These calculated values have been blurred a little, so none is exact

According to approximate HSE06, an O monovacancy paired with Sr replacing Hf in baddeleyite-type hafnium(IV) oxide has a transition level above valence band (-1/-2) of 5 eV.